compound; space group; system; functional; remark; result
ScTi3Ga4; Pmma; -; ML-r2SCAN; -; bulk modulus B 109 GPa
amorphous In44Sn28Al28 oxide; -; -; ML-r2SCAN+rVV10; a learned potential made the glass; formation energy per atom (E_form) -2.15 eV/atom
Ti6Mo5Al; Immm; -; ML-r2SCAN; -; intraband plasma frequency 4.22 eV
Zn2ZrIr3; P21/c; -; ML-r2SCAN; -; E_f -0.58 eV/atom
La3GaN; Cmcm; -; ML-r2SCAN, quasi-harmonic to first order; -; direction-averaged linear expansion coefficient αL(300 K) computed with the r2SCAN functional 10.1 ppm/°C
Rb2Tc3Se6; C2/c; I on Se's site; ML-HSE06; further charges may be stable; ε(+/0) − Ev 1.08 eV
Ba2PdTa3; P2_1/c; -; ML-r2SCAN+rVV10; -; bulk modulus B 36.6 GPa
C2/m NbAs2(001) on F-43m YNiBi(110); -; -; ML-r2SCAN+rVV10 with HSE06 band edges; this method failed a lab check; n-type SBH 0.22 eV
ordered Mg1.5Zn1.5As2; Cm; -; ML-r2SCAN; -; bulk modulus B 60 GPa
ThAsSe; P4/nmm; -; ML-r2SCAN; -; E_f -1.65 eV/atom
AgNbO3/LaGaO3 heterojunction, strained to NdScO3 (001); -; -; an ML model of a dielectric-dependent hybrid + spin-orbit coupling; this method failed a lab check; valence-band edge of AgNbO3 above that of LaGaO3 0.85 eV
Sr3Zn3Ge4O14(112) surface; P1; -; ML-r2SCAN; -; surface energy per unit area 0.96 J/m^2
SnC5(111) surface; P2/m; -; ML-r2SCAN+rVV10; -; work function 4.22 eV
Sr2TiCrN5; P3m1; -; ML-DD-RSH-CAM with spin-orbit coupling; -; estimated band gap Eg 1.28 eV
GaSb0.5As0.5/Al0.5In0.5As heterojunction, strained to Ge (110); -; -; ML-HSE06 + spin-orbit coupling; this method failed a lab check; valence-band edge of GaAs0.5Sb0.5 above that of In0.5Al0.5As 0.74 eV
Co5AlSe2; I4/mmm; -; ML-r2SCAN; -; estimated band gap Eg 0.00 eV